These calculated values have been blurred a little, so none is exact

## α-quartz SiO2 (P3221), Ga on Si's site next to Mg on Si's site
approximate HSE06 results
remark: the host may rearrange around Mg_Si(+1); a lower state of Mg_Si(+1) may be missing
pairing energy (p-type limit, E<sub>F</sub> = E<sub>v</sub>, positive means attraction): 1.31 eV

## cubic MgO (magnesium monoxide) (Fm-3m), B–Al defect pair (BMg–AlMg)
approximate HSE06 results
remark: Al_Mg–B_Mg can rearrange into a lower defect
pairing energy (E<sub>F</sub> = E<sub>v</sub> + E<sub>g</sub>/2, positive means attraction): 0.18 eV

## HfZrO4 (Pc), Mg on Hf's site next to Mg on Hf's site, an ordered alloy
approximate HSE06 results
remark: the host may rearrange around Mg_Hf–Mg_Hf(0); the host may rearrange around Mg_Hf(0)
pairing energy (Mg<sub>Hf</sub> (q = 0) + Mg<sub>Hf</sub> (q = 0) -> (Mg<sub>Hf</sub>–Mg<sub>Hf</sub>) (q = 0), positive means attraction): 1.65 eV

## zinc-blende gallium monoarsenide, Si–Si defect pair (SiGa–SiAs)
approximate HSE06 results
pairing energy (neutral pair from neutral constituents, positive means attraction): 2.21 eV

## monoclinic hafnium(IV) oxide, Li–Sr defect pair (Li<sub>i</sub>–Sr<sub>Hf</sub>)
approximate HSE06 results
pairing energy (Sr<sub>Hf</sub> (q = -2) + Li<sub>i</sub> (q = +1) -> (Sr<sub>Hf</sub>–Li<sub>i</sub>) (q = -1), positive means attraction): 0.88 eV

## baddeleyite (zirconium(IV) oxide), C–C defect pair (CO–CO)
approximate HSE06 results
remark: C_O–C_O(+8) has rearranged away from the named sites; C_O–C_O(+8) may not be converged; the host may rearrange around C_O(+4); a level of C_O–C_O may be missing
pairing energy (C<sub>O</sub> (q = +4) + C<sub>O</sub> (q = +4) -> (C<sub>O</sub>–C<sub>O</sub>) (q = +8), positive means attraction): -0.93 eV

## beta-gallium sesquioxide, S–Fe defect pair (SO–FeGa)
approximate HSE06 results
pairing energy (neutral pair from neutral constituents, positive means attraction): -0.59 eV

## sinoite (disilicon dinitride oxide), N–C defect pair (NO–CN)
approximate HSE06 results
pairing energy (p-type limit, E<sub>F</sub> = E<sub>v</sub>, positive means attraction): 0.76 eV